Formula; Symmetry; System; Method; Remark; Result
Lu2MgS4 thiospinel; -; -; ML-DFT (r2SCAN); -; static dielectric constant 11.7
BN6P3; C2, no. 5; -; ML-DFT (r2SCAN); -; modulus of rigidity 130 GPa
glassy Al2O3-ZrO2-TiO2-Y2O3 (27.2 mol% Al2O3, 24.5 mol% TiO2 and 8.8 mol% Y2O3, balance ZrO2); -; -; ML-r2SCAN+rVV10; a learned potential made the glass; E-modulus 136 GPa
As2FeGaO8; C2/m, no. 12; -; ML-r2SCAN+U; -; electron effective mass 19.6 m0
BaCl3Cs; Pnma, no. 62; (101) surface; ML-r2SCAN+rVV10; -; ionization potential 6.53 eV
MoNaO6V; Cm, no. 8; -; ML-DFT (r2SCAN); -; electron effective mass 6.1 m0
Hf2MgZn6; P6/mmm, no. 191; -; ML-DFT (r2SCAN); -; modulus of rigidity 66 GPa
BeCsGdTe3; Cmcm, no. 63; -; ML-hybrid DFT (HSE06); -; estimated bandgap energy 2.09 eV
Mo9B6C4H4; P3m1, no. 156; -; ML-DFT (r2SCAN); -; estimated bandgap energy 0.00 eV
Rb3Se2TaTe2; Fmm2, no. 42; (100) surface; ML-r2SCAN+rVV10; -; ionization potential 4.64 eV
Ga5HfV4; P4/mmm, no. 123; -; ML-DFT (r2SCAN); -; unscreened plasma frequency 3.48 eV
Mo2SeS3; P3m1; Fe on Mo's site; ML-r2SCAN+rVV10 with HSE06 band edges; further charges may be stable; acceptor level (0/-) above Ev 0.72 eV